Estimated by a model fitted to DFT

| formula | symmetry | case | method | binding energy (positive if they attract) (La_Hf(+1) + Sn_Hf(0) → La_Hf–Sn_Hf(+1)) [eV] |
|---|---|---|---|---|
| HfO2 | Pca21 | La on Hf's site next to Sn on Hf's site | surrogate HSE06 hybrid DFT | 0.28 |